Learned estimates of DFT results for known or invented materials (not calculations)

Task: estimate the ML-DFT (r2SCAN) result for Ni18CuNb4Sc in No. 166.
Answer: maximum plasma energy ħω_p 2.11 eV